# Neural-network predictions for known or invented materials

Within ML-r²SCAN+rVV10, amorphous Hf49Ge33Si18 oxynitride with 50% N (remark: a learned potential made the glass) is found to have a material density of 7.16 g cm⁻³. Within ML-r2SCAN, a neutral vacant germanium site in SiSnGe₂O₈ (#11) (Ge-rich) is found to have a formation energy E_f of 10.87 eV. Within ML-HSE06, Nd2Sn2O7 (Fd-3m) (remark: 4f levels left out) is found to have a predicted VBM–CBM gap of 4.48 eV. the calcium titanate (001)/nickel(111) interface was studied in ML-r²SCAN+rVV10 with HSE06 band edges, where its Schottky barrier height for electrons equals 0.29 eV. Ru₂DyGe₂ (#139) was studied in ML-r2SCAN, where its K_0 equals 146 GPa. A nitrogen-on-phosphorus substitution in GaP₂ (#14) (in the growth that favours it most) was studied in ML-r²SCAN with HSE06 band edges (remark: further charges may be stable), where its defect formation energy at mid-gap equals 1.52 eV. The (110) face of YSi₃ (#221) was studied in ML-r2SCAN, where its vacuum work function equals 3.91 eV. Mg8RuZn2 (C2/m) was studied in ML-r2SCAN, where its predicted VBM–CBM gap equals 0.00 eV. P4/mmm NbIr(100) on Pm-3m SrTiO3(110) was studied in ML-r²SCAN+rVV10 with HSE06 band edges (remark: this method failed a lab check), where its Schottky barrier height for electrons equals 0.15 eV. CdCa₃O₄ (#215) was studied in ML-HSE06, where its electronic contribution to the dielectric constant equals 3.12. Within ML-HSE06, the (011̄) face of Ni₄OF₆ (#2) (from the bulk band edges) is found to have an E_vac − E_VBM of 7.79 eV. GaYSr₂S₅ (#36) was studied in ML-r2SCAN (remark: without LO-TO splitting), where its ω_max(Γ) equals 391 cm⁻¹.